Predictions of a model fitted to DFT for real and hypothetical materials (not first-principles results):

compound, functional, remark, electron barrier from the first layer into the second [eV]
"interface of InAlSb (In fraction 0.5) with InP, (001) orientation, at the in-plane lattice constant of Al0.5625Ga0.4375Sb", ML-HSE06 + spin-orbit coupling, this method failed a lab check, -0.89
"interface of ZnO with AlGaN (Al fraction 0.4375), (0001) orientation, at the in-plane lattice constant of GaN", ML-HSE06 + spin-orbit coupling, this method failed a lab check, 0.89